# Predictions of a model fitted to DFT (not calculations)

Mg6GaPt9 [Ima2] by ML-HSE → estimated bandgap energy 0.0 eV
PtHfS4 [P4122] by ML-HSE → estimated bandgap energy 1.7 eV
RbNa3P4H4S12 [P-1] by ML-HSE → estimated bandgap energy 3.8 eV
TlIrIO6 [P312] by ML-HSE → estimated bandgap energy 1.3 eV
Be2BGeSiN5 [Cmc21] by ML-HSE → estimated bandgap energy 5.3 eV
CaSnS2 [P21/c] by ML-HSE → estimated bandgap energy 1.4 eV
Ra2Y3NpSb6 [C2/m] by ML-HSE → estimated bandgap energy 0.0 eV
CrInWO6 [P42nm] by ML-HSE → estimated bandgap energy 3.2 eV